| Formula | Theory | Remark | CBO (second layer − the first layer) [eV] |
|---|---|---|---|
| Zn0.6875Cd0.3125Se/ZnSe0.6875Te0.3125 on GaAs(001) | ML-HSE06+SOC | this method failed a lab check | 0.44 |
| junction between AlGaAs (Al content 18.75%) and InAlAs (In content 37.5%) on a (001) GaSb substrate | ML-HSE06+SOC | this method failed a lab check | 0.44 |
| In0.6875Ga0.3125As0.4375P0.5625/In0.125Ga0.875P on InP(001) | ML-HSE06+SOC | this method failed a lab check | 0.27 |
| junction between GaAs and SiSn (Sn content 6.25%) on a (110) Ge substrate | ML-HSE06+SOC | this method failed a lab check | -0.34 |
| junction between InGaAs (In content 50%) and Al0.625Ga0.375As0.25Sb0.75 on a (001) GaSb substrate | ML-HSE06+SOC | this method failed a lab check | 1.16 |
| Cd0.125Mg0.875Te/MgTe on MgTe(001) | ML-HSE06+SOC | this method failed a lab check | 0.18 |
| junction between In0.5Al0.0625Ga0.4375As and AlAs on a (001) In0.25Al0.75As substrate | ML-HSE06+SOC | this method failed a lab check | 0.48 |
| In0.5625Ga0.4375As/In0.9375Al0.0625As on GaAs(001) | ML-HSE06+SOC | this method failed a lab check | -0.10 |
| junction between InAlSb (In content 12.5%) and InAlSb (In content 43.75%) on a (001) GaSb substrate | ML-HSE06+SOC | this method failed a lab check | -0.03 |
| junction between GaPSb (Sb content 62.5%) and GaPSb (Sb content 18.75%) on a (110) GaP substrate | ML-HSE06+SOC | this method failed a lab check | 0.40 |
| junction between InGaN (In content 6.25%) and In0.125Al0.5625Ga0.3125N on a (10−10) GaN substrate | ML-HSE06+SOC | this method failed a lab check | 0.36 |
| junction between In0.3125Al0.4375Ga0.25N and AlGaN (Al content 31.25%) on a (0001) GaN substrate | ML-HSE06+SOC | this method failed a lab check | 0.78 |
| junction between In0.1875Al0.125Ga0.6875As and AlGaAs (Al content 43.75%) on a (001) GaAs substrate | ML-HSE06+SOC | this method failed a lab check | 0.43 |
| junction between Al0.5Ga0.5As0.9375P0.0625 and AlP on a (110) Ge substrate | ML-HSE06+SOC | this method failed a lab check | -0.53 |
| junction between Hg0.1875Zn0.3125Mg0.5S and Zn0.25Cd0.625Mg0.125S on a (110) Ge substrate | ML-HSE06+SOC | this method failed a lab check | -0.18 |
| junction between In0.875Al0.125P0.25Sb0.75 and InAlSb (In content 62.5%) on a (110) CdTe substrate | ML-HSE06+SOC | this method failed a lab check | 0.53 |
| junction between In0.3125Al0.6875As0.1875Sb0.8125 and AlAsSb (Sb content 93.75%) on a (001) GaSb substrate | ML-HSE06+SOC | this method failed a lab check | 0.03 |
| CdSe/In0.875Ga0.125As on GaSb(001) | ML-HSE06+SOC | this method failed a lab check | -0.31 |
| Al0.8125Ga0.1875N/In0.25Ga0.75N on GaN(0001) | ML-HSE06+SOC | this method failed a lab check | -1.58 |
| AlAs0.625P0.375/In0.5Ga0.5As on GaAs(001) | ML-HSE06+SOC | this method failed a lab check | -0.28 |
| AlAs0.625Sb0.375/InP on InAs(001) | ML-HSE06+SOC | this method failed a lab check | -0.52 |
| junction between InAlAs (In content 62.5%) and AlPSb (Sb content 68.75%) on a (001) In0.375Al0.625As substrate | ML-HSE06+SOC | this method failed a lab check | 0.39 |
| junction between CdMgTe (Cd content 93.75%) and CdSe on a (110) InSb substrate | ML-HSE06+SOC | this method failed a lab check | -0.93 |
| junction between Hg0.1875Zn0.5Mg0.3125S0.25Te0.75 and HgMgSe (Hg content 25%) on a (110) Hg0.25Mg0.75Se substrate | ML-HSE06+SOC | this method failed a lab check | -0.36 |
| junction between HgCdTe (Hg content 68.75%) and HgMgTe (Hg content 62.5%) on a (001) CdTe substrate | ML-HSE06+SOC | this method failed a lab check | 0.41 |
| junction between InAlAs (In content 62.5%) and AlSb on a (110) GaSb substrate | ML-HSE06+SOC | this method failed a lab check | 1.09 |
| junction between AlGaSb (Al content 37.5%) and AlAsSb (Sb content 62.5%) on a (001) AlSb substrate | ML-HSE06+SOC | this method failed a lab check | -0.09 |
| junction between Ge and CdMgS (Cd content 25%) on a (001) Si0.59Ge0.41 substrate | ML-HSE06+SOC | this method failed a lab check | 0.06 |
| junction between SiGe (Ge content 46.875%) and SiGe (Ge content 28.125%) on a (110) Ge substrate | ML-HSE06+SOC | this method failed a lab check | -0.12 |
| In0.1875Al0.8125As0.6875P0.3125/Al0.4375Ga0.5625As on GaAs(110) | ML-HSE06+SOC | this method failed a lab check | 0.28 |
| junction between In0.6875Ga0.3125As0.5Sb0.5 and Zn0.375Cd0.1875Mg0.4375S0.4375Se0.5625 on a (001) AlAs substrate | ML-HSE06+SOC | this method failed a lab check | 0.42 |
| junction between InGaAs (In content 6.25%) and AlAsSb (Sb content 50%) on a (110) In0.486Al0.514As substrate | ML-HSE06+SOC | this method failed a lab check | 0.77 |